# A fitted model's guesses

ML-r²SCAN run on Tm3Pd3Ga8 (C2221) finished: plasma frequency = 3.17 eV
ML-r2SCAN+U run on Sr₄CaFe₅O₁₅ (#83) finished: plasma frequency = 3.02 eV
ML-r2SCAN+rVV10 run on Na2BiN (Cmcm) finished: plasma frequency = 4.16 eV
ML-r²SCAN run on Mg₂Mn₂Al₃ (#12) finished: plasma frequency = 3.08 eV
ML-r²SCAN run on Zn₁₆Ir₂Pd₃Pt (#143) finished: plasma frequency = 4.75 eV
ML-r²SCAN run on Y5IrPd4 (P4/mmm) finished: plasma frequency = 5.40 eV
ML-r²SCAN run on AuAlSn (F-43m) finished: plasma frequency = 6.37 eV
ML-r²SCAN run on Mg₂Ta₂Ti₂Cu₃B₃ (#44) finished: unscreened plasma frequency ω_p from the r²SCAN functional = 3.06 eV
ML-r²SCAN run on TaV₃Cr₅NiAu₄ (#194) finished: plasma frequency = 1.98 eV
ML-r2SCAN, from the Fermi surface run on Sc₂Rh₅In (#55) finished: average unscreened plasma frequency = 3.50 eV
ML-r²SCAN run on Ti₂V₄As₃P₃ (#15) finished: plasma frequency = 1.77 eV
ML-r²SCAN run on ScCoZn11 (C2/m) finished: plasma frequency = 3.54 eV
ML-r²SCAN run on Ti3Ga8CuW9Au3 (Cmmm) finished: plasma frequency = 2.95 eV
ML-r²SCAN run on PrAl₂Zn₆Pd (#127) finished: plasma frequency = 4.07 eV
ML-r²SCAN run on WCrN₄ (#47) finished: plasma frequency = 2.51 eV
ML-r²SCAN run on ScMnPt₂ (#139) finished: plasma frequency = 4.66 eV
ML-r2SCAN, from the Fermi surface run on ErRu₂GeC (#63) finished: average unscreened plasma frequency = 3.43 eV
ML-r²SCAN run on TbMgSn (#139) finished: plasma frequency = 3.04 eV
ML-r²SCAN run on InNi₁₂Al₃ (#123) finished: plasma frequency = 3.54 eV
ML-r²SCAN run on HfTaNAs (#187) finished: plasma frequency = 4.52 eV
ML-r²SCAN run on Y₂Sc₅Al₅Pd₂Pt₄ (#194) finished: plasma frequency = 2.51 eV
ML-r²SCAN run on FeCoPd (#107) finished: plasma frequency = 6.50 eV
ML-r²SCAN run on Sn₃Fe₂Ir₂ (#65) finished: plasma frequency = 3.62 eV
ML-r2SCAN+rVV10 run on SrLa₅Se₈ (#82) finished: plasma frequency = 1.52 eV